Surrogate-model predictions

According to surrogate HSE06, an extra Na atom between lattice sites with Mg occupying one Ga site as its nearest neighbour in β-Ga2O3 has a pair binding energy (Mg_Ga(-1) + Na_i(+1) → Mg_Ga–Na_i(0)) of 0.62 eV. According to ML-predicted HSE06, W on the B sublattice adjacent to Fe at an interstitial site in bulk hexagonal BN has a binding energy of the -1 complex of 2.5 eV.